Values estimated by a neural network for materials that may not exist (not first-principles results).

[ML-r2SCAN with HSE06's shift] amorphous Hf37Al30Bi25Zr8 oxide (remark: a learned potential made the glass; this method failed a lab check): estimated Tauc bandgap Eg = 4.06 eV
[ML-r2SCAN+rVV10 with HSE06 band edges] lithium selenide (Pnma, no. 62), Nd substitutional on Li (Nd_Li), in the growth that favours it most (remark: further charges may be stable): defect formation energy at mid-gap = 1.11 eV
[ML-HSE06+SOC] Ge–In0.5625Al0.4375As0.375P0.625 heterointerface, (001) orientation, at the in-plane lattice constant of GaAs (remark: this method failed a lab check): VBO (Ge − In0.5625Al0.4375As0.375P0.625) = 0.96 eV
[ML-r2SCAN+rVV10] C2H4Cl2Pt (P-1, no. 2): compression modulus = 12.3 GPa